# Approximate values from a learned model for known or invented materials (not simulated directly)

At the ML-r2SCAN+rVV10 level, a-Y₁₆.₄Si₁₄.₁La₇.₆O₅₆.₉N₄.₉ (remark: a learned potential made the glass) shows a density of 4.64 g/cm^3. According to ML-r2SCAN+rVV10, a-(La₀.₆₅Bi₀.₃₅)₂O₃ (remark: a learned potential made the glass) has a density of 6.92 g/cm^3. At the ML-r2SCAN+rVV10 level, a-S-Ga-Ge (33 at.% Ga and 7 at.% Ge, balance S) (remark: a learned potential made the glass) shows a density of 3.40 g/cm^3. According to ML-r2SCAN+rVV10, amorphous tantalum titanium magnesium oxide (Ta₀.₅Ti₀.₂₉Mg₀.₂₁O₂.₀₄) (remark: a learned potential made the glass) has a density of 6.21 g/cm^3. At the ML-r2SCAN+rVV10 level, a-S-As-Al (21 at.% As and 9 at.% Al, balance S) (remark: a learned potential made the glass) shows a density of 2.66 g/cm^3. At the ML-r2SCAN+rVV10 level, melt-quenched amorphous Zn-Si-W-Sn-O (cation ratio Zn:Si:W:Sn = 65:16:14:5) (remark: a learned potential made the glass) shows a density of 5.42 g/cm^3. At the ML-r2SCAN+rVV10 level, a-In₄₄.₁O₃₅.₂N₂₀.₇ (remark: a learned potential made the glass) shows a density of 6.83 g/cm^3. According to ML-r2SCAN+rVV10, amorphous Si86Hf14 oxide (remark: a learned potential made the glass) has a density of 3.00 g/cm^3. According to ML-r2SCAN+rVV10, amorphous As25Ti30Se45 (remark: a learned potential made the glass) has a density of 4.54 g/cm^3. According to ML-r2SCAN+rVV10, a-Si₃₁.₈Al₄.₃O₅₁.₁N₁₂.₈ (remark: a learned potential made the glass) has a density of 2.48 g/cm^3. According to ML-r2SCAN+rVV10, a-Si₂₆.₅Zr₁₁.₄O₃₄.₈N₂₇.₃ (remark: a learned potential made the glass) has a density of 3.61 g/cm^3. At the ML-DFT-r2SCAN level, amorphous Fe-Zr-Ni-B alloy (24 at.% Zr, 22 at.% Ni and 6 at.% B, balance Fe) (remark: a learned potential made the glass) shows a density of 7.50 g/cm^3. According to ML-r2SCAN+rVV10, amorphous Al63Ga37 oxide (remark: a learned potential made the glass) has a density of 3.96 g/cm^3. According to ML-r2SCAN+rVV10, amorphous titanium tungsten niobium oxide (Ti₀.₄₄W₀.₄₂Nb₀.₁₄O₂.₄₉) (remark: a learned potential made the glass) has a density of 4.78 g/cm^3. At the ML-r2SCAN+rVV10 level, amorphous La53Cu47 oxide (remark: a learned potential made the glass) shows a density of 6.11 g/cm^3. According to ML-DFT-r2SCAN, amorphous Co-P-B alloy (14 at.% P and 11 at.% B, balance Co) (remark: a learned potential made the glass) has a density of 8.04 g/cm^3. According to ML-r2SCAN+rVV10, a-Ge-Ag-As (37 at.% Ag and 21 at.% As, balance Ge) (remark: a learned potential made the glass) has a density of 6.97 g/cm^3. According to ML-DFT-r2SCAN, a-Ni-Ge (49 at.% Ge, balance Ni) (remark: a learned potential made the glass) has a density of 7.51 g/cm^3. According to ML-r2SCAN+rVV10, amorphous Al-Ge-In alloy (23 at.% Ge and 13 at.% In, balance Al) (remark: a learned potential made the glass) has a density of 4.44 g/cm^3. At the ML-DFT-r2SCAN level, amorphous Co-Zr-Fe alloy (28 at.% Zr and 9 at.% Fe, balance Co) (remark: a learned potential made the glass) shows a density of 7.99 g/cm^3. At the ML-r2SCAN+rVV10 level, amorphous Y45Ca24Hf16Si15 oxide (remark: a learned potential made the glass) shows a density of 5.03 g/cm^3. At the ML-r2SCAN+rVV10 level, a-(Si₀.₇₁Hf₀.₂₉)O₂ (remark: a learned potential made the glass) shows a density of 3.98 g/cm^3. At the ML-r2SCAN+rVV10 level, amorphous silicon scandium germanium oxide (Si₀.₄₂Sc₀.₃₅Ge₀.₂₃O₁.₈₂₅) (remark: a learned potential made the glass) shows a density of 3.20 g/cm^3. According to ML-r2SCAN+rVV10, a-(Zn₀.₅₂Sr₀.₄₈)O (remark: a learned potential made the glass) has a density of 4.94 g/cm^3. At the ML-r2SCAN+rVV10 level, amorphous Y35Cu34Si31 oxynitride with 31% N (remark: a learned potential made the glass) shows a density of 4.54 g/cm^3. At the ML-r2SCAN+rVV10 level, amorphous Ge51S37Se12 (remark: a learned potential made the glass) shows a density of 3.97 g/cm^3. According to ML-r2SCAN+rVV10, a-Nb₂₀.₅W₁₁O₃₇N₃₁.₅ (remark: a learned potential made the glass) has a density of 5.94 g/cm^3. According to ML-r2SCAN+rVV10, a-Al₂₈.₇Hf₇.₄Sc₄.₄Si₃O₂₈.₂N₂₈.₂ (remark: a learned potential made the glass) has a density of 4.64 g/cm^3. According to ML-r2SCAN+rVV10, a-S-Ge-Si (31 at.% Ge and 25 at.% Si, balance S) (remark: a learned potential made the glass) has a density of 2.89 g/cm^3. According to ML-r2SCAN+rVV10, a-Se-Ge-S (20 at.% Ge and 19 at.% S, balance Se) (remark: a learned potential made the glass) has a density of 3.74 g/cm^3. According to ML-r2SCAN+rVV10, a-Te-Hf (7 at.% Hf, balance Te) (remark: a learned potential made the glass) has a density of 5.85 g/cm^3. At the ML-r2SCAN+rVV10 level, amorphous P-doped Nb₂O₅ (12 cation % P) (remark: a learned potential made the glass) shows a density of 3.90 g/cm^3.